Surrogate-model predictions

Within ML-estimated r²SCAN+rVV10, Cd(0001) deposited on Mo<sub>2</sub>N(001) is found to have an ideal work of separation (W<sub>sep</sub>) of 1.83 J/m².
Ir<sub>2</sub>Si(001) deposited on RbHoS<sub>2</sub>(0001) was studied in ML-estimated r²SCAN+rVV10 (remark: this method failed a lab check: work of separation), where its ideal work of separation (W<sub>sep</sub>) equals 0.39 J/m².